Estimates for ideal, clean interfaces

According to ML-estimated r2SCAN+rVV10, F-43m Li2AgSb(100) on Pm-3m BaSnO3(100) has a work of separation W_sep of 1.9 J m-2.
At the ML-estimated r2SCAN+rVV10 level, Sb(0001) on a HfN(110) substrate (remark: this method has passed no lab check, and failed one on pairs that react) shows a work of separation W_sep of 1.6 J m-2.
According to ML-estimated r2SCAN+rVV10, orthorhombic ZrGe(001) covered by orthorhombic Ru5Si3(010) has a work of separation W_sep of 3.3 J m-2.
At the ML-estimated r2SCAN+rVV10 level, hexagonal Tb(10-10) covered by orthorhombic Ni2Si(101) shows a work of separation W_sep of 3.6 J m-2.